Machine-learning estimates, not calculations

formula & system & method & remark & result \\
\hline
monoclinic HfO2 & single Ni interstitial immediately neighbouring N at a site normally held by O & ML-predicted HSE06 & - & fixed-charge binding energy for N_O(0) + Ni_i(+2) → N_O–Ni_i(+2) 1.2 eV \\
orthorhombic Si2N2O & I on the O site next to a C interstitial & surrogate HSE06 & - & binding energy of the pair in charge state -3 -0.17 eV \\
cubic GaP & C substituting for Ga directly beside Se substituting for P & ML-HSE06 & - & binding energy (positive if they attract) (C_Ga(-1) + Se_P(+1) → C_Ga–Se_P(0)) 1.31 eV \\
silicon & complex of a single F interstitial and the Ti_Si substitutional defect at nearest-neighbour separation & ML-HSE06 & shallow levels aren't counted & ε(+1/-1) − E_V 0.82 eV \\